the Al2Se5 bilayer was studied in ML-r2SCAN+rVV10 (remark: this method failed a lab check), where its work of adhesion equals 0.269 J/m².
Within ML-hybrid DFT (HSE06), monoclinic Cr4Sc3CaO12 (C2/c) is found to have a predicted electronic band gap of 0.12 eV.
Within an ML model of the study of a defect (r2SCAN+rVV10, against HSE06's band edges), the H interstitial in trigonal Sc2CI2 (P-3m1) (remark: further charges may be stable) is found to have a mid-gap defect formation energy in the most favourable chemical-potential limit of 0.39 eV.
orthorhombic Rh4La3 (Immm) was studied in ML-DFT (r2SCAN), where its bulk modulus B_0 equals 91 GPa.
An O interstitial in tetragonal HgK2O2 (I4/mmm) was studied in ML-hybrid DFT (HSE06) (remark: further charges may be stable), where its (0/-) level relative to the valence band maximum equals 2.17 eV.
Within ML-HSE06 with spin–orbit coupling, the InxGa1−xP (x = 0.5)–AlAs1−xSbx (x = 0.25) heterointerface on GaAs0.75P0.25(001) (remark: this method failed a lab check) is found to have a valence band discontinuity ΔE_v (positive if higher in In0.5Ga0.5P) of -0.46 eV.
non-crystalline Ag0.23Si0.2Te0.57 was studied in ML-r2SCAN with HSE06's shift (remark: a learned potential made the glass; this method failed a lab check), where its predicted optical band gap (Tauc) equals 0.63 eV.
Within ML-DFT (r2SCAN), LaPtGa4 (Cmcm) is found to have a formation energy per atom of -0.74 eV atom⁻¹.
Within ML-r2SCAN+rVV10, non-crystalline Si-H (8 at.% H, balance Si, ρ = 2.313 g/cm³) (remark: a learned potential made the glass) is found to have a Young's modulus E of 111 GPa.
Within ML-DFT (r2SCAN), monoclinic lanthanum oxyfluoride (LaOF) (P21/c) is found to have an average linear thermal expansion coefficient at 300 K of 9.9 10⁻⁶/K.
A Ba-for-Ag substitution in monoclinic In2Ag2TeSe3 (C2) was studied in ML-r2SCAN+rVV10 with HSE06 band edges (remark: further charges may be stable), where its (+/0) level relative to the valence band maximum equals 0.93 eV.
monoclinic Ga2BaSiO6(11-1) (C2/c) was studied in ML-DFT (r2SCAN), where its valence band maximum below the vacuum level equals 6.23 eV.
The (201) surface of Zr3Si2 (P4/mbm) was studied in ML-DFT (r2SCAN), where its surface energy equals 2.00 J/m².
Within ML-r2SCAN+rVV10 with HSE06 band edges, I41/amd Mg2NF(001) on Pnma Cd2GeAs4(100) is found to have a valence band discontinuity ΔE_v (positive if higher in Mg2NF) of -1.13 eV.
orthorhombic MnGeO2 (Pbcn) was studied in ML-r2SCAN+rVV10, where its effective mass of holes equals 1.41 mₑ.
Within ML-DFT-PBEsol, K3Ca6Pm4O21 (Pmna) (remark: 4f levels left out) is found to have a predicted electronic band gap of 0.00 eV.